Neural-network predictions (not simulated directly)

Q: What does ML-r2SCAN+rVV10 with HSE06 band edges give for Sn on In's site in Ag2In2Te3S (C2) (remark: further charges may be stable)?
A: The donor level (+1/0) above E_v is 0.93 eV.

Task: estimate the ML-DFT-r2SCAN result for Al3 Dy2 Ge4 (Immm).
Answer: bulk modulus 82 GPa